Machine-learning estimates, not calculations

{"compound": "cubic La (100)/K3Bi (0001) junction", "method": "ML-r2SCAN+rVV10", "remark": "this method failed a lab check: work of separation", "work of separation [J/m²]": 0.5}
{"compound": "Ca (110)/ThTe (110) junction", "method": "ML-r2SCAN+rVV10", "work of separation [J/m²]": 1.3}
{"compound": "Nb2GaC (0001)/LuMg (111) junction", "method": "ML-r2SCAN+rVV10", "work of separation [J/m²]": 3.2}
{"compound": "Fe2O3 (01-12)/AlPO4 (10-10) junction", "method": "ML-r2SCAN+rVV10", "work of separation [J/m²]": 1}
{"compound": "SrPd2 (110)/LaPb3 (110) junction", "method": "ML-r2SCAN+rVV10", "work of separation [J/m²]": 2}
{"compound": "TaB (010)/Al (100) junction", "method": "ML-r2SCAN+rVV10", "work of separation [J/m²]": 4.4}
{"compound": "LaMg3 (100)/TiAlN2 (110) [rock salt (100)] junction", "method": "ML-r2SCAN+rVV10", "work of separation [J/m²]": 1}
{"compound": "Fm-3m ThN(111) on R-3m RbDyO2(10-14)", "method": "ML-r2SCAN+rVV10", "remark": "this method failed a lab check: work of separation", "work of separation [J/m²]": 1.6}